Approximate values: calculated results with some random noise added.

Next is the complex formed by substitutional Ta on the Zr site and substitutional C on the O site in monoclinic ZrO$_2$ (P2$_1$/c), where approximate HSE06 puts the metastable charge-state transition level (3+/2+) under the CBM at 2.5 eV.
Method: approximate r2SCAN; property: metastable charge-state transition level (+/0) referenced to the VBM; structure: Cl on O's site next to Sr on Zr's site in monoclinic ZrO2 (P21/c) (remark: Cl_O–Sr_Zr(+1) has rearranged away from the named sites; the host may rearrange around Cl_O–Sr_Zr(+1)); value: about 0.9 eV.
In this work, the change in the band offsets of Al$_{0.25}$Ga$_{0.75}$As relative to GaAs for P substituting for As at the Al$_{0.25}$Ga$_{0.75}$As/GaAs(001) heterointerface (1.56×10¹⁴/cm²) at the approximate r2SCAN level is 0.00 eV.
As for an AlAs$_{0.875}$Sb$_{0.125}$/AlAs heterostructure, strained to GaAs (001), the conduction band offset ΔE$_c$ (positive if lower in AlAs$_{0.875}$Sb$_{0.125}$) with approximate HSE06 with spin–orbit coupling comes out at about 0.04 eV.
Going by approximate HSE06 with spin–orbit coupling, the ΔE$_{seg}$ (bulk reference) for Se_Si at the a-Co$_{0.50}$Si$_{0.50}$/Si contact (plane 2, site 1, 4 Si neighbours, sample 2) should be about -1.57 eV.
For reference, the approximate HSE06 binding energy for neutral defects (energy cost of separating the pair) for the complex formed by substitutional Ta on the Hf site and substitutional Al on the Hf site in ferroelectric orthorhombic HfO$_2$ is 3.99 eV.
The approximate HSE06 value of the metastable charge-state transition level (7+/6+) under the CBM for the complex formed by substitutional S on the O site and substitutional F on the O site in m-HfO$_2$ (remark: F_O–S_O(+7) is lower with its parts further apart; F_O–S_O(+7) may not be converged; a level of F_O–S_O may be missing) is 4.74 eV.
Next is a film of MgTiO$_3$(01$\bar{1}$2) (R$\bar{3}$) on ScAl$_3$N$_4$(010) (Cm) [wurtzite (11-20)], where approximate r2SCAN+rVV10 with HSE06 band edges puts the valence band offset ΔE$_v$ (positive if lower in ScAl$_3$N$_4$) at -1.9 eV.
The p-type SBH that approximate r2SCAN+rVV10 with HSE06 band edges assigns to ZrRu(110) (Pm$\bar{3}$m) on top of CsF(100) (Fm$\bar{3}$m) (remark: this method failed a lab check: a barrier's change between two metals on one substrate) is 6.21 eV.
At the approximate r2SCAN+rVV10 with HSE06 band edges level, the conduction band offset ΔE$_c$ (positive if lower in SnO) for a film of CsPbCl$_3$(100) (Pm$\bar{3}$m) on SnO(001) (P4/nmm) is 0.91 eV.
For Sc substituting for Ga or In at the In$_{0.5}$Ga$_{0.5}$P/GaAs(001) interface (0.78×10¹⁴/cm²), the approximate r2SCAN change in the band offsets of In$_{0.5}$Ga$_{0.5}$P relative to GaAs is about 0.01 eV.
For the upper-bound estimate of the three-dimensional migration energy barrier of B$_{i}$ diffusion in wurtzite AlN (singly negative, unpaired electrons: 2) (remark: If the spin changes on the way, to 0 unpaired electrons, the barrier in r2SCAN could be as low as 0.70 eV; In HSE06 the form with 0 unpaired electrons is 0.08 eV lower, and its own barrier is 0.64 eV), approximate r2SCAN yields about 2.69 eV.
Next is an In$_{0.1875}$Al$_{0.0625}$Ga$_{0.75}$N/GaN heterostructure, strained to GaN (10$\bar{1}$0), where approximate HSE06 with spin–orbit coupling puts the conduction band offset ΔE$_c$ (positive if lower in In$_{0.1875}$Al$_{0.0625}$Ga$_{0.75}$N) at about 0.48 eV.
Entry for a film of Ag$_2$BaGeS$_4$(110) (I$\bar{4}$2m) on Zn$_2$V$_2$O$_7$(021) (C2/m): approximate r2SCAN+rVV10 with HSE06 band edges conduction band offset ΔE$_c$ (positive if lower in Zn$_2$V$_2$O$_7$) = about 0.5 eV.
If you need the interfacial segregation energy relative to bulk In$_{0.5}$Ga$_{0.5}$P for Mn replacing Al, Ga or In at the interface of In$_{0.5}$Al$_{0.5}$P grown on (001) In$_{0.5}$Ga$_{0.5}$P (1.55×10¹⁴/cm²), approximate r2SCAN gives 0.02 eV.
For the conduction band offset ΔE$_c$ (positive if lower in YF$_3$) for a film of AgInTe$_2$(110) (I$\bar{4}$2d) on YF$_3$(111) (Pnma), the approximate r2SCAN+rVV10 with HSE06 band edges value is -4.5 eV.
We consider Si-vacancy-assisted migration of Si-site O in 3C-SiC (net charge 0, unpaired electrons: 2) (remark: The search reached its limit of time before it had tried every likely hop, so a lower path is likelier than usual; In r2SCAN the search met a form with two or more host atoms on other elements' sites, 4.7 eV under the path's top; The r2SCAN search in 128 sites also met a path whose top is at only about 6.1 eV; If the spin changes on the way, to 0 unpaired electrons, the barrier in r2SCAN could be as low as 4.90 eV, or lower if opposite spins part; If the spin changes on the way, to 0 unpaired electrons, the barrier in HSE06 could be as low as 5.23 eV, or lower if opposite spins part; In r2SCAN, in the smaller cell, this record's own spin lies at only 5.03 eV at the highest saddle of the path with 0 unpaired electrons), for which the approximate HSE06 migration energy (E$_m$) for three-dimensional transport is about 7.38 eV.
Next is the GaAs(100)–LaIr$_5$ interface (remark: this method failed its lab check), where approximate r2SCAN with HSE06 band edges puts the n-type SBH at 0.59 eV.
